Machine-learning estimates, not calculations

Within ML-estimated r²SCAN+rVV10, a film of Fm-3m LaBi (100) on Pbam Ca2SnO4 (101) (remark: this method failed a lab check: work of separation) is found to have a W_sep of 0.94 J/m2.
a film of Fd-3m LaRh2 (111) on Pm-3m HoTl (111) was studied in ML-estimated r²SCAN+rVV10, where its W_sep equals 3.08 J/m2.
a film of Pm-3m TiIr3 (100) on Fm-3m Au (100) was studied in ML-estimated r²SCAN+rVV10, where its W_sep equals 4.14 J/m2.
a film of Pnnm NiSb2 (101) on P-3m1 SrMg2Sb2 (10-11) was studied in ML-estimated r²SCAN+rVV10 (remark: this method failed a lab check: work of separation), where its W_sep equals 0.67 J/m2.
Within ML-estimated r²SCAN+rVV10, the SiC (110) (zinc blende type)–Sr (001) interface (remark: this method failed its lab check) is found to have a W_sep of 1.92 J/m2.
Within ML-estimated r²SCAN+rVV10, Fm-3m Na2Se(111) on C2/m Sc2Si2O7(010) is found to have a W_sep of 1.17 J/m2.
a film of R-3 CrGeTe3 (0001) on Imma Ca3GeO (011) was studied in ML-estimated r²SCAN+rVV10, where its W_sep equals 0.71 J/m2.
Within ML-estimated r²SCAN+rVV10, a film of R3m MoS2 (0001) on R-3m Ba3V2O8 (0001) is found to have a W_sep of 0.32 J/m2.